Properties predicted by machine learning for real and hypothetical materials.

CaCrAs (space group P4/nmm); ML-r2SCAN; formation energy: -0.86 eV atom⁻¹
Bi₃B₆O₁₄ (space group P1); ML-HSE06; ion-clamped dielectric constant: 4.63
MgRhIrSi(310) slab (space group F4̄3m); ML-r2SCAN; work function Φ: 4.05 eV
non-crystalline As₁₅S₅₄Se₆W₂₅; ML-r2SCAN+rVV10 (remark: a learned potential made the glass); elastic modulus: 38.4 GPa
In2Sc4S9 (space group P-3c1), (0001) surface; ML-r2SCAN; surface energy per unit area: 0.46 J/m²
non-crystalline Al₀.₆Sc₀.₂₃Ga₀.₁₇O₁.₅; ML-r2SCAN with HSE06's shift (remark: a learned potential made the glass; this method failed a lab check); predicted E_g (Tauc): 5.39 eV
Y2FeIr3P4 (space group P-4m2), neutral Y vacancy, Y-rich; ML-r2SCAN+rVV10; formation energy: 4.39 eV
cubic Nb₃Ge(110) deposited on tetragonal TiSb₂(101); ML-r2SCAN+rVV10 (remark: this method failed a lab check); interfacial work of separation: 3.45 J/m²
Al₀.₃₁₂₅Ga₀.₆₈₇₅As/In₀.₀₆₂₅Ga₀.₉₃₇₅As₀.₈₁₂₅P₀.₁₈₇₅, coherently strained to (001)-oriented GaAs; ML-HSE06 + SOC (remark: this method failed a lab check); electron barrier from Al₀.₃₁₂₅Ga₀.₆₈₇₅As into In₀.₀₆₂₅Ga₀.₉₃₇₅As₀.₈₁₂₅P₀.₁₈₇₅: -0.22 eV
non-crystalline Ge₀.₇₆Nb₀.₂₄O₂.₁₂; ML-r2SCAN+rVV10 (remark: a learned potential made the glass); formation energy per atom (E_form): -2.02 eV atom⁻¹
MgZr₂N₂ (space group I4/mmm); ML-r2SCAN; shear elastic modulus: 77 GPa
Ge₂₈H₄₀O₂ (space group P1̄); ML-HSE06; predicted energy band gap: 2.55 eV
Na₃AlCr₂Se₆ (space group C2/m); ML-r2SCAN; effective mass (holes): 1.35 m₀
P-6m2 WN(0001) on Pca21 PtGeSe(010); ML-r2SCAN+rVV10 (remark: this method failed a lab check); interfacial work of separation: 3.09 J/m²
Nb3Ga2 on CdS(0001); ML-r2SCAN; interface energy E_int: 0.23 J/m²
interface between MoNb and a-HfO₂, interfacial oxygen 2 nm⁻²; ML-r2SCAN (remark: a learned potential made the glass; this method failed a lab check); WF_eff: 3.95 eV